Machine-learning estimates, not calculations

Compound & Symmetry & System & Functional & Result \\
\hline
3C-SiC & - & Sr on C moving with a neighbouring V_C, q = +2 & ML-predicted HSE06 & migration energy 5.42 eV \\
HfO2 & - & diffusing B interstitials carrying total charge -3, polar orthorhombic & estimated r2SCAN & migration enthalpy 1.35 eV \\
ZnO & P63mc & interstitial I in charge state +1, wurtzite & ML-HSE06 & hopping barrier for long-range diffusion 0.72 eV \\
Ge & Fd-3m & migration of interstitial Mn, diamond-cubic, charge +2 & ML-estimated r2SCAN & activation energy for migration 0.48 eV \\
rhombohedral YOF & - & Sn interstitial [+2] & surrogate HSE06 & migration energy 1.78 eV \\